Machine-learning estimates, not calculations

At the ML-r2SCAN+rVV10 level, a film of CuAu(101) on BN(110) (zinc blende type) (remark: this method failed its lab check) shows a work of separation of 1.01 J/m².
According to ML-r2SCAN+rVV10, the tetragonal YSi2(001)/Ru(0001) interface has a work of separation of 4.06 J/m².
At the ML-r2SCAN+rVV10 level, the Hf2S(10-12)/HgF2(111) interface (remark: this method failed a lab check: work of separation) shows a work of separation of 5.31 J/m².
At the ML-r2SCAN+rVV10 level, the tetragonal YSi2(001)/Ni(100) interface shows a work of separation of 4.09 J/m².
According to ML-r2SCAN+rVV10, a film of Ta(110) on Ca-ended orthorhombic perovskite-type CaZrO3(010) (remark: this method failed a lab check: a work of adhesion's change between two substrates) has a work of separation of 1.68 J/m².
According to ML-r2SCAN+rVV10, the MgBr2(0001)/monoclinic Ga2O3(100) interface has a work of separation of 0.23 J/m².
According to ML-r2SCAN+rVV10, the Pb(100)/ZrAl3(001) interface has a work of separation of 1.37 J/m².
According to ML-r2SCAN+rVV10, the Cu3Ge(100)/CaMg2N2(10-11) interface (remark: this method failed a lab check: work of separation) has a work of separation of 1.14 J/m².
According to ML-r2SCAN+rVV10, the ZnAs(100)/rhombohedral LaAlO3(01-12) interface has a work of separation of 1.41 J/m².
At the ML-r2SCAN+rVV10 level, Pnma NdRhO3(100) on Pnnm OsSb2(110) shows a work of separation of 1.44 J/m².
According to ML-r2SCAN+rVV10, the ScAl3(110)/VB2(10-12) interface has a work of separation of 3.69 J/m².
At the ML-r2SCAN+rVV10 level, a film of Ti(0001) on Ta-ended TaN(10−11) (tungsten carbide type) (remark: this method has passed no lab check, and failed one on pairs that react) shows a work of separation of 4.6 J/m².
At the ML-r2SCAN+rVV10 level, the PdTe(0001)/tetragonal ZrO2(100) interface (remark: this method failed a lab check: work of separation) shows a work of separation of 1.06 J/m².
At the ML-r2SCAN+rVV10 level, the ScAl3(100)/Nb3B2(100) interface shows a work of separation of 3.76 J/m².
At the ML-r2SCAN+rVV10 level, R-3m Bi4Te3(10-14) on R-3m KLaS2(0001) shows a work of separation of 0.23 J/m².
According to ML-r2SCAN+rVV10, I4/m Ti5Te4(100) on Fm-3m Cs2GeF6(110) (remark: this method failed a lab check: work of separation) has a work of separation of 0.2 J/m².
At the ML-r2SCAN+rVV10 level, a film of Pt(001) on Al-ended 211 MAX-type Ti2AlC(0001) (remark: this method has passed no lab check, and failed one on pairs that react) shows a work of separation of 5.72 J/m².
At the ML-r2SCAN+rVV10 level, the cubic TaN(100)/FeAl3Si2(001) interface shows a work of separation of 2.71 J/m².
At the ML-r2SCAN+rVV10 level, the Nb(111)/VIr3(111) interface shows a work of separation of 4.66 J/m².
At the ML-r2SCAN+rVV10 level, the V3Ge(100)/Ni2In3(01-11) interface shows a work of separation of 2.76 J/m².
At the ML-r2SCAN+rVV10 level, the SiC(100) (F-43m)/HfPdSn(100) interface shows a work of separation of 3.95 J/m².
According to ML-r2SCAN+rVV10, the Ca2GeO4(100)/BaS3(101) interface has a work of separation of 0.66 J/m².
At the ML-r2SCAN+rVV10 level, the YNiSb(110)/CdTe(110) interface shows a work of separation of 1.56 J/m².
At the ML-r2SCAN+rVV10 level, a film of Be(0001) on rutile-type MgF2(110) (remark: this method failed a lab check: a work of adhesion's change between two substrates) shows a work of separation of 0.48 J/m².